Rough figures, taken from calculations and perturbed at random

monoclinic ordered Hf0.5Zr0.5O2 (Pc), vacancy–tungsten defect pair (V_O–W_Hf), an ordered alloy by approximate hybrid DFT (HSE06) → binding energy (positive if they attract) (W_Hf(0) + v_O(+2) → W_Hf–v_O(+2)) 0.39 eV
β-gallium oxide (C2/m), fluorine–beryllium defect pair (F_O–Be_Ga) by approximate hybrid DFT (HSE06) → binding energy (positive if they attract) (Be_Ga(-1) + F_O(+1) → Be_Ga–F_O(0)) 1.29 eV
quartz (silica) (P3_221), tin–sulfur defect pair (Sn_Si–S_O) by approximate hybrid DFT (HSE06) → binding energy (positive if they attract) (Fermi level at mid-gap) 1.1 eV
cubic gallium arsenide, sulfur–carbon defect pair (S_As–C_As) by approximate hybrid DFT (HSE06) → binding energy (positive if they attract) (C_As(-1) + S_As(+1) → C_As–S_As(0)) 0.31 eV
4H-silicon carbide, sulfur–arsenic defect pair (S_C–As_Si) by approximate hybrid DFT (HSE06) → binding energy (positive if they attract) (As_Si(+1) + S_C(+2) → As_Si–S_C(+3)) -1.18 eV
wurtzite gallium nitride (P6_3mc), scandium–carbon defect pair (Sc_Ga–C_N) by approximate hybrid DFT (HSE06) → binding energy (positive if they attract) (Fermi level at mid-gap) -0.57 eV
wurtzite zinc oxide (P6_3mc), indium–gallium defect pair (In_Zn–Ga_Zn) by approximate hybrid DFT (HSE06) → binding energy (positive if they attract) (Fermi level at the valence band's top) -0.35 eV
HfO2 (Pca21), N on O's site next to Sr on Hf's site by approximate hybrid DFT (HSE06) → binding energy (positive if they attract) (N_O(+3) + Sr_Hf(-2) → N_O–Sr_Hf(+1)) 1.23 eV